Predictions of a model fitted to DFT for real and hypothetical materials.

| crystal | space group | system | functional | remark | result |
|---|---|---|---|---|---|
| ThNBr | P4/nmm, #129 | sulfur incorporated on the nitrogen sublattice | ML-HSE | further charges may be stable | transition level above valence band (+1/0) 3.68 eV |
| GaScCu$_3$O$_6$(11-23) slab | R3m, #160 | - | ML-r²SCAN | - | surface energy 1.10 J/m² |
| Ga$_2$Pt$_3$(10-11) slab | P-3m1, #164 | - | ML-DFT-LDA | - | work function 5.09 eV |
| Ga$_5$Mo | R-3c, #167 | - | ML-r²SCAN | - | formation energy -0.09 eV per atom |